Output of a DFT surrogate for known or invented materials.

According to ML-r2SCAN, La₂Mg₅Sc₃Pd in Pnma, No. 62 has a reflectivity at 550 nm of 60 %. According to ML-r2SCAN, Ba₃Mg₇In₂ in R3̄m, No. 166 has a reflectivity at 550 nm of 62 %. According to ML-r2SCAN, Ca₃Cu₉Ni₂Ir₄ in P4/mmm, No. 123 has a reflectivity at 550 nm of 59 %. According to ML-r2SCAN, CaMg₃Si₂Pt₇ in Cm, No. 8 has a reflectivity at 550 nm of 55 %. At the ML-r2SCAN level, Co2ZnSn in Fm-3m shows a reflectivity at 550 nm of 49 %. At the ML-r²SCAN+rVV10 level, AsBi in P-1 shows a reflectivity at 550 nm of 55 %. At the ML-r2SCAN level, HfMg2TiW3N9 in P3m1 shows a reflectivity at 550 nm of 30 %. At the ML-r2SCAN level, ErRuSbO in P4/nmm, No. 129 shows a reflectivity at 550 nm of 45 %.